La (111) bonded to rock salt-structured BaO (110) by ML-r²SCAN+rVV10 (remark: this method failed a lab check) → work of adhesion W_ad (at most 2γ_metal) 1.45 J m⁻²
Cr11H20Sb2GeN2 (Cc) by ML-r²SCAN+rVV10 shifted to the HSE06 gap → optical birefringence (λ → ∞) 0.33
(001) chalcopyrite zinc tin antimonide surface by ML-r²SCAN+rVV10 → estimated band gap at the surface 0.21 eV
gadolinium pyrogermanate (P41212) by ML-HSE06 → estimated minimum direct band gap with spin-orbit coupling 5.68 eV
Co4PbSe8 (C2/m) by ML-r2SCAN → C33 109 GPa
Y6Zn2In3Ge9Ir12 (P4/nmm) by ML-r2SCAN → volumetric mass density 11.4 g/cm^3
Be2AlO2N (P3m1) by ML-r²SCAN + SOC → r2SCAN E_g w/ SOC 6.12 eV
Mo2NiPt (Pmmm) by ML-r2SCAN → imaginary part of the dielectric constant at a wavelength of 633 nm 36.3
Sr2MgZrS5 (Cmc21) by ML-r2SCAN → highest shear-mode piezoelectric charge coefficient 15.6 pC/N
Ge(AsS4)F (Pnma) by ML-r2SCAN → ω_LO,max at Γ 568 1/cm
GaRuO3 (R3m) by ML-PBEsol+U → highest polar LO phonon frequency 696 1/cm
fluorite-type AuGa2 by ML-r2SCAN → largest phonon band gap 6 1/cm
AlTlB2S2 (P63mc) by ML-r²SCAN+rVV10 → ab-plane hole mass 0.72 mₑ
hexagonal Co (10-11)/BaSnO3 (100) junction by ML-r²SCAN+rVV10 → closest atomic contact across the interface 1.96 Å
AcNi4B3C2 (Pmmm) by ML-r2SCAN → 650 nm reflectance 52.5 %
Li3CuSe2 (I4132) by ML-r2SCAN → energy offset between the first and second valence bands 0.001 eV
(100) KNaLiPS4 surface (I-4), from the bulk band edges by ML-HSE06 → EA 2.90 eV
Pr3Er5Te2O10 (P-3m1), temperature: 300 K by ML-r2SCAN → thermal diffusivity due to phonons 2.66 mm²/s
lanthanum scandate (P63cm) by ML-r2SCAN → α_e 2.93
Sc2Pt9Ga (P4/mmm) by ML-r2SCAN → Poisson's ratio (μ) 0.328
MgZn2Se3 (Cc) by ML-HSE06 → estimated electronic band gap E_g with SOC included 2.66 eV
AmMnHg4Ir3S5 (Pm-3m) by ML-r2SCAN → unscreened free-electron (Drude) plasma energy 2.04 eV
Sr3Sc4O9 (R-3), at 300 K by ML-r2SCAN → thermal diffusivity due to phonons 1.08 mm²/s
Nb7Ag5O20 (P4/m) by ML-r2SCAN → transverse wave speed c_T 2.86 km s⁻¹